Approximate values from a learned model:

ML-DFT (r2SCAN) run on Pt3Fe deposited on SiO2 (remark: a learned potential made the glass) finished: work per unit area to separate the interface without relaxation = 0.55 J/m²
ML-DFT (r2SCAN) run on ordered TaIrGe0.5Si0.5 (P-4m2, No. 115) finished: predicted E_gap = 0.93 eV
ML-DFT (r2SCAN) run on CCdTS (Cu2CdSnS4) (I-42m, No. 121), neutral tin vacancy, Sn-rich regime finished: formation energy E_f = 3.51 eV
ML-r2SCAN with HSE06's shift run on amorphous Si46As12Se42 (at.%) (remark: a learned potential made the glass; this method failed a lab check) finished: predicted band gap energy by the Tauc method = 1.89 eV
ML-r2SCAN+rVV10 with HSE06 band edges run on NaZn2GaSe4 (I-42m, No. 121), antisite zinc on the gallium sublattice (remark: further charges may be stable) finished: (-/0) charge transition level above the VBM = 0.44 eV
ML-hybrid DFT (HSE06) run on GaAlO3(10-14) slab (R-3, No. 148), from the bulk band edges finished: valence band maximum below the vacuum level = 9.14 eV
ML-r2SCAN+U run on RbNiSbO4 (P4_122, No. 91) finished: bulk elastic modulus = 100 GPa
ML-r2SCAN+rVV10 with HSE06 band edges run on ordered ZnTe0.25Se0.75 (R3m, No. 160), aluminum atom occupying a zinc lattice site (remark: further charges may be stable) finished: (0/+) charge transition level above the VBM = 1.47 eV
ML-r2SCAN+rVV10 run on P6/mmm LaGa2(0001) on C2/c Nb2O5(001), fit 2 (remark: this method failed a lab check) finished: interfacial work of separation = 2.49 J/m²
ML-r2SCAN and r2SCAN+rVV10 run on Mg4As2S (I-42d, No. 122) finished: high-frequency relative permittivity = 6.77
ML-DFT (r2SCAN) run on Ca2OClF (I-4m2, No. 119) finished: CBM effective mass = 0.55 m0
an ML model of a learned potential run on amorphous (Al2O3)0.512(SiO2)0.45(Ta2O5)0.039 finished: ρ = 3.00 g/cm3
ML-r2SCAN+rVV10 run on KI (110) on a SrGd2O4 (001) substrate (remark: this method failed a lab check) finished: interfacial work of separation = 0.48 J/m²
ML-r2SCAN with HSE06 band edges run on BaB2Se6 (Cmce), F on Se's site (remark: further charges may be stable) finished: (0/+) charge transition level above the VBM = 0.82 eV
ML-r2SCAN+rVV10 run on cubic NbN (100) on an orthorhombic BiVO4 (010) substrate (remark: this method failed a lab check) finished: interfacial work of separation = 1.49 J/m²
ML-hybrid DFT (HSE06) run on yttrium oxysulfate (Y2O2(SO4)) (I-42m, No. 121) (remark: without LO-TO splitting) finished: ω_max(Γ) = 1149 cm⁻¹